{"compound": "Y2In in contact with GaN (0001)", "method": "ML-r²SCAN with HSE06 band edges", "remark": "this method failed a lab check", "φBn [eV]": 0.88}
{"compound": "Ta in contact with BP (001)", "method": "ML-r²SCAN with HSE06 band edges", "remark": "this method failed a lab check", "φBn [eV]": 0.87}
{"compound": "GdB6 in contact with H-terminated diamond (001)", "method": "ML-r²SCAN with HSE06 band edges", "remark": "this method failed a lab check; 4f levels left out", "φBn [eV]": 4.23}
{"compound": "Nb5Si3 in contact with AlGaAs2 (110)", "method": "ML-r²SCAN with HSE06 band edges", "remark": "this method failed a lab check", "φBn [eV]": 0.76}
{"compound": "Pd5In3 on InGaAs2(001)", "method": "ML-r²SCAN with HSE06 band edges", "remark": "this method failed a lab check", "φBn [eV]": 0.02}
{"compound": "ScNiSi on ZnO(0001)", "method": "ML-r²SCAN with HSE06 band edges", "remark": "this method failed a lab check", "φBn [eV]": -0.70}
{"compound": "ScGa in contact with ZnSe (001)", "method": "ML-r²SCAN with HSE06 band edges", "remark": "this method failed a lab check", "φBn [eV]": 0.77}
{"compound": "Be5Au on N-terminated diamond(110)", "method": "ML-r²SCAN with HSE06 band edges", "remark": "this method failed a lab check", "φBn [eV]": 2.31}
{"compound": "MgRh in contact with α-Ga2O3 (11-20)", "method": "ML-r²SCAN with HSE06 band edges", "remark": "this method failed a lab check", "φBn [eV]": 0.55}
{"compound": "Sc2Sb on Si(110), with segregated As", "method": "ML-r²SCAN with HSE06 band edges", "remark": "this method failed a lab check", "φBn [eV]": 0.24}
{"compound": "Gd3Si5 on β-Ga2O3(100)", "method": "ML-r²SCAN with HSE06 band edges", "remark": "this method failed a lab check; 4f levels left out", "φBn [eV]": 0.08}
{"compound": "AgZn in contact with Ge (111)", "method": "ML-r²SCAN with HSE06 band edges", "remark": "this method failed a lab check", "φBn [eV]": 0.68}
{"compound": "TiGa3 in contact with Ge (110)", "method": "ML-r²SCAN with HSE06 band edges", "remark": "this method failed a lab check", "φBn [eV]": 0.53}
{"compound": "Ta2Se on CdZnTe2(001)", "method": "ML-r²SCAN with HSE06 band edges", "remark": "this method failed a lab check", "φBn [eV]": 0.67}
{"compound": "IrTe2 in contact with GaN (10-10)", "method": "ML-r²SCAN with HSE06 band edges", "remark": "this method failed a lab check", "φBn [eV]": 1.50}